All results below come from a machine-learned surrogate that estimates what the named method would give; none is a calculation or measurement. Some random noise has been added.

The entry for the nearest-neighbour configuration of an extra Ni atom on the monolayer and a single Ru adatom in monolayer MoTe2 records the surrogate HSE06 neutral-pair binding energy as about 0.9 eV.
The surrogate HSE06 value of the pair dissociation energy (energy needed to split the neutral pair into isolated neutral defects) for Ru at a site normally held by Si as a nearest neighbour of a single Cu atom replacing Si in SiGe is 0.5 eV.
The surrogate r2SCAN value of the interfacial work of separation for the RuAl(110)/HfO2(210) (polar orthorhombic hafnia structure) interface after the addition of N at a dose of 3.5e14 cm^-2 (remark: not checked against measurements) is 1.08 J/m².
This section concerns the nearest-neighbour configuration of Te on the N sublattice and the Cr_i defect in GaN (P63mc), whose neutral-pair binding energy (positive when the pair is more stable than its separate neutral parts) in surrogate HSE06 is 0.42 eV.
Estimated neutral-pair binding energy for a complex of interstitial Cu and a single Pt atom replacing Ge at nearest-neighbour separation in SiGe, ordered as zinc blende (the real alloy is random) (surrogate HSE06): about 1.7 eV.
Surrogate HSE06 pair binding energy (neutral charge states, negative if unbound) for cuprite Cu2O containing Cd on the Cu sublattice and the As_Cu substitutional defect as nearest neighbours: 1.4 eV.
Note that the surrogate HSE06 neutral binding energy (referenced to the two isolated neutral defects, positive if pairing is favoured) for the first-neighbour pair formed by Bi occupying one W site and a single N interstitial in WS2 (P63/mmc) is 0.36 eV.
The surrogate r2SCAN result for the impurity-modified work of separation of O-ended delafossite-type PtCoO2(0001) covered first with 9.0e14 Zr atoms per square centimetre and then with Tl(0001) (remark: not checked against measurements) is 0.2 J/m2.
Here the neutral complex binding energy for an adsorbed Al atom with the Na_W substitutional defect as its nearest neighbour in monolayer WS2 is given by surrogate HSE06 as 2.6 eV.
We report the surrogate HSE06 defect-pair binding energy for Sr on a host lattice site in the first coordination shell of Se at a site normally held by Ge in germanium (remark: all defects neutral) as 2.6 eV.
Note that the surrogate HSE06 complex binding energy (sum of the two neutral formation energies minus that of the neutral pair) for P at a site normally held by O adjacent to a single Zn interstitial in rock-salt MgO is 6.5 eV.
The short answer is that the surrogate HSE06 pair dissociation energy (energy needed to split the neutral pair into isolated neutral defects) for the Cr interstitial immediately neighbouring substitutional Te on the O site in anatase TiO2 is 0.0 eV.
The entry for the S_Si substitutional defect at the interface between YAu and Si(110) (remark: an idealized interface) records the surrogate r2SCAN bulk-to-interface transfer energy (dopant energy at the best interface site minus that in the semiconductor) as -3.49 eV.
Our surrogate r2SCAN estimate of the film-substrate work of separation (including relaxation, with the impurity remaining on the surface where it is more stable) for a film of Pt3Sn(111) on Pd-ended delafossite-type PdCoO2(0001) with 0.42 ML of C at the interface (remark: not checked against measurements) is 2.9 J/m2.
Evaluating the segregation energy (best interface site versus semiconductor bulk, negative values favour pile-up) for substitutional Ga in the interfacial region of Pd/Si(110) (remark: an idealized interface) with surrogate r2SCAN gives -1.16 eV.
Result for an extra Fe atom between lattice sites in the first coordination shell of a single Au atom replacing Si in SiGe, surrogate HSE06 level, neutral-pair binding energy (positive when the pair is more stable than its separate neutral parts): 1.0 eV.
The surrogate HSE06 result for the sequential binding energy (energy with which the preformed neutral cluster holds one further neutral interstitial) of an interstitial Pt atom attached to a vacancy whose nearest neighbours include one As in Si is 4.80 eV.
Q: What is the surrogate r2SCAN segregation energy for the N_Si substitutional defect at the junction of Zr5Ge3 and Si(001) (remark: an idealized interface)? A: -3.3 eV.
